All values below are estimates from a machine-learned model of what the named method would give, not calculations or measurements. Some random noise has been added.

The ML-estimated HSE06 number for the pairwise binding energy of Mn at an interstitial site as a nearest neighbour of an extra H atom between lattice sites in Ge (Fd-3m) (remark: all defects neutral) is 2.2 eV.
For a system consisting of one B atom in an interstitial position attached to a vacant site bordered by one Ga in substitutional positions in Ge, the ML-estimated HSE06 trap binding energy (last interstitial only, all species neutral, positive if trapped) is about 5.6 eV.
For the defect-defect binding energy of a defect pair in SiGe (F-43m) with a single Nb interstitial next to F substituting for Ge (remark: all defects neutral), ML-estimated HSE06 yields 2.6 eV.
Next is one B atom in an interstitial position trapped by a cluster of three Be substituted next to a vacancy in germanium, where ML-estimated HSE06 puts the neutral-interstitial binding energy at 3.0 eV.
System: the Na_i defect and Co on a host lattice site side by side in germanium (remark: all defects neutral); functional: ML-estimated HSE06; pair binding energy: about 1.40 eV.
Evaluating the defect-pair binding energy (all species neutral, positive for attraction) for one Fe atom in place of a host Ge atom directly beside one Nb atom in place of a host Ge atom in Ge with ML-estimated HSE06 gives about 2.4 eV.
What does ML-estimated HSE06 give for the neutral-pair binding energy of a single Pt atom replacing Ge and Co occupying one Ge site on neighbouring sites in germanium? 0.2 eV.
If ML-estimated HSE06 is used for the 1NN complex of Co substituting for Si with As on the Si sublattice in SiGe (F-43m), the resulting pairing energy (isolated neutral defects minus neutral pair, positive if bound) is 1.41 eV.
Checked the ML-estimated HSE06 pair binding energy (neutral charge states, negative if unbound) for a complex of one N atom in place of a host Si atom and an interstitial Nb atom at nearest-neighbour separation in silicon and got 1.6 eV.
If ML-estimated HSE06 is used for an extra Co atom between lattice sites added to a vacancy with two Ga on neighbouring lattice sites in germanium (remark: all defects neutral), the resulting interstitial trapping energy is about 2.6 eV.
Going by ML-estimated HSE06, the defect-pair binding energy (all species neutral, positive for attraction) for a single Se atom replacing Si as a nearest neighbour of Cr substituting for Ge in SiGe (F-43m) should be 1.80 eV.
